Machine-learning estimates.

Calculations on RuB₂ deposited on ZnSe(001) with ML-r2SCAN yield a specific interfacial energy of 1.8 J m⁻².

With ML-r²SCAN+rVV10, we obtain for monoclinic Nb₆C₅(111̄) with a delafossite PtCoO₂(112̄0) overlayer (remark: this method failed a lab check) a W_sep of 3.2 J m⁻².

With ML-r2SCAN, we obtain for W₂Pr₃N₆ (space group Pca2₁, no. 29) a modulus of rigidity of 86 GPa.

With ML-r2SCAN, we obtain for Mn₂Pd₂Ge₂InAl (space group P4̄m2, no. 115) a modulus of rigidity of 27 GPa.

Calculations on the (100) surface of Zr(BH4)4 (space group P-43m) with ML-r²SCAN+rVV10 yield a VBM depth below vacuum of 8.2 eV.

With ML-r²SCAN+rVV10, we obtain for the (201) face of Ta₄BSe₅ (space group C2/m, no. 12) a workfunction of 5.1 eV.

With an ML model of a learned potential, we obtain for amorphous Si54Al46 oxide a mass density (ρ) of 2.4 g/cm³.

Calculations on TcTl₄RbKBrCl₉ (space group P3̄1c, no. 163) with ML-r²SCAN+rVV10 yield an electron band mass of 14 mₑ.